Machine-learning estimates, not calculations

When the first-neighbour pair formed by Lu occupying one Zr site and one Fe atom in place of a host Zr atom in baddeleyite (ZrO2) is calculated with ML-estimated HSE06, the binding energy of the +2 complex is 0.33 eV.

When H at an interstitial site and the Y_B substitutional defect side by side in zinc-blende BAs is calculated with ML-HSE06, the binding energy (Fermi level at mid-gap) is 0.49 eV.

We ran surrogate HSE06 on Be on Al's site next to Sn on Al's site in α-Al2O3 and found that its binding energy (positive if they attract) (Be_Al(-1) + Sn_Al(+1) → Be_Al–Sn_Al(0)) is 0.77 eV.

When interstitial B diffusion in YOF (space group R-3m) (rhombohedral, charge +1) is calculated with surrogate HSE06, the kinetic barrier to long-range diffusion is 1.45 eV.

When niobium in place of one hafnium atom next to zirconium at a hafnium site in m-HfO2 is calculated with ML-HSE06, the binding energy of the pair in charge state 0 is 0 eV.

When the +2 state of interstitial Pd in SiO2 (space group P3221) (α-quartz) is calculated with estimated r2SCAN, the migration barrier is 0.54 eV.

When a complex of a vanadium interstitial and a monovacancy in Si-I is calculated with surrogate HSE06, the binding energy (positive if they attract) (between neutral defects) is 3.05 eV.

We ran estimated HSE06 on the H_i defect paired with the Na interstitial at nearest-neighbour distance in wurtzite GaN and found that its binding energy (positive if they attract) (between neutral defects) is 1.66 eV.

When the C_O-Mg_Zn complex in wurtzite ZnO is calculated with ML-estimated HSE06, the E_B (neutral) is -0.35 eV.

When a Sn_B substitution beside substitutional lutetium on the boron sublattice in h-BN (space group P63/mmc) is calculated with estimated HSE06, the E_B (neutral) is 0.63 eV.

We ran ML-predicted HSE06 on substitutional Ca on the In sublattice paired with P in place of one In atom in bixbyite In2O3 and found that its fixed-charge binding energy (q = +1) is 1.19 eV.

When Ti in interstitial configuration in the +4 charge state in wurtzite BeO is calculated with ML-HSE06, the migration barrier is 2.42 eV.